Source of all values: a machine-learned model estimating the named method's output, not calculations or measurements. Some random noise has been added.

Method: ML-HSE06; property: defect-pair binding energy; structure: an extra Zn atom on the monolayer directly beside a single P atom replacing S in monolayer WS2 (remark: all defects neutral); value: about 2.54 eV.
For a system consisting of Te substituting for S in the first coordination shell of a single C adatom in monolayer WS2, the ML-HSE06 pair binding energy (energy of the isolated neutral defects minus that of the neutral pair) is about -0.9 eV.
For the first-neighbour pair formed by an interstitial Fe atom and S at a site normally held by O in SrTiO3, the binding energy (neutral pair relative to its separate neutral parts, positive if bound) expected from ML-HSE06 is about 0.29 eV.
Here the defect-pair binding energy (all species neutral, positive for attraction) for Au at an interstitial site and substitutional Sb on the O site in adjacent positions in the α-Al2O3 lattice is given by ML-HSE06 as 1.4 eV.
For a complex of the Al-on-W substitution and a single Nb atom replacing W at nearest-neighbour separation in monolayer WS2 (remark: all defects neutral), the binding energy expected from ML-HSE06 is 1.2 eV.
Our ML-HSE06 estimate of the pair binding energy (neutral charge states, negative if unbound) for an extra S atom between lattice sites immediately neighbouring Re at a site normally held by Ga in GaP (F-43m) is 1.2 eV.
If you need the binding energy (separated minus paired, all defects neutral) for a single O interstitial in the first coordination shell of the Pd-on-Ti substitution in SrTiO3 (I4/mcm), ML-HSE06 gives 0.2 eV.
With ML-HSE06, the association energy (energy released on pairing, with all species neutral) for an interstitial Ta atom and C occupying one Ga site on neighbouring sites in GaN (P63mc) is 5.68 eV.
For interstitial Pd paired with O substituting for P at nearest-neighbour distance in zinc-blende GaP, the neutral binding energy (referenced to the two isolated neutral defects, positive if pairing is favoured) at the ML-HSE06 level of theory is about 0.9 eV.
